Estimates, from a fitted model

# ML-estimated thermal conductivity [W/(m K)]; ML-estimated T_m [K]; ML-estimated ΔH_f [eV/atom]
KAg5Se3 | 0.250 1079 -0.37
Sr3Tl2Te4 | 1.02 1323 -1.33
Fe0.748Mn2.244O4 | 4.81 1689 -1.95
CuBiOCl2 | 0.79 844 -1.02
Na2KBe2F7 | 1.82 843 -3.35
Ba2Ge3Pb5O12 | 1.33 1342 -1.84
B4Gd2O12Sr3 | 2.48 1773 -3.29
Sm2Si1.5Al0.5O3.5N4.5 | 3.21 1730 -2.17
Cs9Cr2Ag3Sb3Br27 | 0.293 821 -1.31
Sr2CaSb2 | 1.67 1515 -1.15
BaPO3 | 2.62 1618 -3.09
Hf2SiO6 | 6.9 2466 -3.64
K0.75Na0.25AgSe | 0.64 1085 -0.76
K2MoN2 | 3.96 1196 -0.44
TeS3 | 1.60 527 0.00
Cu0.8536Cs0.0264Na0.1InTe2 | 1.67 1022 -0.37
Bi3Ba5IO12 | 0.88 1437 -2.11
Ni7Te6Br2O18 | 2.16 1325 -1.16
Gd3AlAs4 | 2.16 1942 -1.32
LuSbSe3 | 1.00 1293 -1.10
hexagonal YMo3S8 (P-6m2) | 6.8 1492 -1.10
cubic CoPSe (F-43m) | 15.9 1465 -0.51
KYbTe2 | 1.39 1381 -1.50
CaSi3H10N2 | 2.49 565 -0.31
Ca0.5Sr0.5F2 | 4.36 1548 -4.24
Hf3As4Ru3 | 4.34 2032 -0.80
tetragonal CdSb2Sn (I-42d) | 3.48 679 -0.05
CuCo0.35Sn1.65S4 (Fd-3m) | 1.18 1097 -0.52
Rb2Ag10GeSe8 | 0.222 1013 -0.38
Ag6GeO4(SeO4) | 1.15 969 -0.68
monoclinic B3Ca4GdS10 (Cm) | 1.25 1343 -1.61
Tm2InSb3 | 12.6 1457 -0.78